# Machine-learning estimates for real and hypothetical materials (not simulated directly)

## SbO(AsO4) [P212121], (001) surface, from the bulk band edges
ML-r2SCAN meta-GGA results
ionization potential (IP): 9.9 eV

## K3Ca(PO4)2 (001) surface [C2/m], from the bulk band edges
ML-r2SCAN meta-GGA results
ionization potential (IP): 5.0 eV

## ZnGa2SnO6 [C2/c], (110) surface, from the bulk band edges
ML-HSE06 hybrid DFT results
ionization potential (IP): 8.3 eV

## ZnTiO3 [R-3], (10-17) surface, from the bulk band edges
ML-r2SCAN meta-GGA results
ionization potential (IP): 7.4 eV

## Gd3ZnYS7 (10-10) surface [P63], from the bulk band edges
ML-r2SCAN meta-GGA results
ionization potential (IP): 5.9 eV

## C6H9IS3 (0001) surface [P-3m1], from the bulk band edges
ML-HSE06 hybrid DFT results
ionization potential (IP): 5.5 eV

## Hf2Ti2SnO10 (21-31) surface [R3], from the bulk band edges
ML-HSE06 hybrid DFT results
ionization potential (IP): 8.4 eV

## YBi7Ti6O24 (1-11) surface [P1], from the bulk band edges
ML-r2SCAN meta-GGA results
ionization potential (IP): 6.5 eV

## MgB2O4 [Fdd2], (012) surface, from the bulk band edges
ML-HSE06 hybrid DFT results
ionization potential (IP): 8.8 eV

## C21H14F2O2 [P-1], (1-12) surface, from the bulk band edges
ML-HSE06 hybrid DFT results
ionization potential (IP): 6.1 eV

## Na3LaY2Se6 (201) surface [C2/m], from the bulk band edges
ML-HSE06 hybrid DFT results
ionization potential (IP): 5.4 eV

## BaSb2O6 [P-31m], (10-11) surface, from the bulk band edges
ML-r2SCAN meta-GGA results
ionization potential (IP): 7.7 eV

## SrBiTe2I [P4/nmm], (100) surface, from the bulk band edges
ML-HSE06 hybrid DFT results
ionization potential (IP): 5.3 eV

## Ba3ZrAl3VO12 (010) surface [P1], from the bulk band edges
ML-r2SCAN meta-GGA results
ionization potential (IP): 5.8 eV

## Mg2BeS3 (331) surface [Fdd2], from the bulk band edges
ML-r2SCAN meta-GGA results
ionization potential (IP): 6.6 eV

## Zn7AlOF15 (111) surface [Pmm2], from the bulk band edges
ML-r²SCAN+rVV10 results
ionization potential (IP): 7.7 eV

## La3CrWO6Se3 [P63/m], (11-20) surface, from the bulk band edges
ML-HSE06 hybrid DFT results
ionization potential (IP): 4.2 eV

## CaAg2SnS4 [Fmm2], (110) surface, from the bulk band edges
ML-HSE06 hybrid DFT results
ionization potential (IP): 5.9 eV

## SbP9 (001) surface [P21/m], from the bulk band edges
ML-r2SCAN meta-GGA results
ionization potential (IP): 5.3 eV

## IrV3O9 [C2221], (010) surface, from the bulk band edges
ML-r2SCAN meta-GGA results
ionization potential (IP): 7.5 eV

## Sr4As2Se (101) surface [I4/mmm], from the bulk band edges
ML-HSE06 hybrid DFT results
ionization potential (IP): 2.9 eV

## Ba2CaPt3O6 (010) surface [Fmmm], from the bulk band edges
ML-r2SCAN meta-GGA results
ionization potential (IP): 1.8 eV

## Mg2Zr3O8 (100) surface [C2/m], from the bulk band edges
ML-HSE06 hybrid DFT results
ionization potential (IP): 7.1 eV

## CsBa2US5 [Immm], (110) surface, from the bulk band edges
ML-HSE06 hybrid DFT results
ionization potential (IP): 4.8 eV